# A fitted model's guesses for known or invented materials (not simulated directly)

Q: What does ML-r2SCAN with HSE06 band edges give for a LaH<sub>2</sub>/GaN (000-1) stack (remark: this method failed a lab check)?
A: The electron barrier is 0.99 eV.

Task: estimate the ML-HSE06 result for C<sub>11</sub>H<sub>15</sub>N<sub>3</sub>O<sub>6</sub> [P-1, #2].
Answer: predicted band gap 3.70 eV

Task: estimate the ML-r²SCAN result for Si<sub>0.5</sub>Na<sub>0.28</sub>Ge<sub>0.22</sub>O<sub>1.58</sub> glass (remark: a learned potential made the glass).
Answer: static dielectric constant 5.72

Task: estimate the ML-r2SCAN with HSE06's shift result for amorphous Ta93Co7 oxide (remark: a learned potential made the glass; this method failed a lab check).
Answer: predicted Tauc gap 4.59 eV

Task: estimate the ML model of a dielectric-dependent hybrid+SOC result for Sr0.5Ca0.5SnO3/LaAl0.5In0.5O3 on SrTiO3(001) (remark: this method failed a lab check).
Answer: hole barrier from the first layer into the second -0.61 eV

Task: estimate the ML-HSE06+SOC result for In<sub>0.9375</sub>Al<sub>0.0625</sub>As/In<sub>0.75</sub>Al<sub>0.25</sub>As<sub>0.9375</sub>P<sub>0.0625</sub>, (001) orientation, at the in-plane lattice constant of InP (remark: this method failed a lab check).
Answer: hole barrier from the first layer into the second 0.19 eV

Task: estimate the ML-r²SCAN result for Ca<sub>9</sub>In<sub>7</sub>Rh<sub>6</sub>Au<sub>2</sub> intermetallic [P-4m2, #115].
Answer: phonon-limited resistivity at 300 K 39.5 μΩ cm

Q: What does ML-r²SCAN give for the (105) surface of Ac2Co2O3S2 [I4/mmm]?
A: The ionization energy is 3.88 eV.